Estimates, from a fitted model

# ML-estimated E_g [eV]; ML-estimated shear modulus [GPa]; ML-estimated thermal conductivity [W/mK]
GaCaAlO4, 5.77 39 3.77
PCo0.3Br1.7Nb, 0.54 22 1.73
ScAgCs2Cl6, 4.58 13 0.53
Cd2GeSe4 [I-4, No. 82], 1.84 17 1.40
CdY2Te4, 1.19 16 1.37
HgErKS3, 3.04 20 1.07
CoS2Ag [I-42d, No. 122], 0.96 26 3.28
Zn2Sb2S3Ge2, 1.35 23 2.66
S0.06Te0.94, 0.44 15 1.26
BaHg3S2Cl4, 2.95 11 0.338
BeCa2P2, 1.82 39 3.42
Cu6Ge0.9Si0.1WS8 [P6_3mc, No. 186], 1.76 27 1.89
Ag2HgGeO4, 1.71 13 1.14
N2H8CeCl6, 3.68 9 1.33
Li0.8Na0.2CdAlTe3 [Cm, No. 8], 2.28 13 1.20
SbP0.9As0.1S4, 2.26 12 1.29
Gd3BTe3O3, 1.47 24 1.86
Ti0.7Ge1.3O4 [Pbcn], 3.31 120 6.9
PdBe2O4 [Imma, No. 74], 2.09 100 14.3
Ba2AsBiSe5, 1.20 20 0.486
Cu0.54Mn2.46Br4, 3.81 10 0.99
Sr2Zr1.8Ti0.2O6, 4.55 90 3.94
HgDyCsS3, 3.11 18 0.74
Ba2.82Ca0.18LaNb3O12, 4.04 57 1.08